Machine-learning estimates for possibly hypothetical materials (not simulated directly):

Formula  Functional  Remark  Result
amorphous GeO2-Y2O3-Al2O3 (molar ratio 64.9:18.2:16.9)  ML-r2SCAN  a learned potential made the glass  estimated band gap including tail states 3.9 eV
amorphous As35Te31Ge19S15  ML-r2SCAN+D3  a learned potential made the glass  estimated Eg (without band tails) 1.2 eV
amorphous Ti50Se50 oxynitride with 35% N  ML-r2SCAN  a learned potential made the glass  estimated band gap including tail states 1.8 eV
amorphous Ta0.41Si0.36La0.23O1.04N0.7  ML-r2SCAN  a learned potential made the glass  estimated band gap including tail states 2.7 eV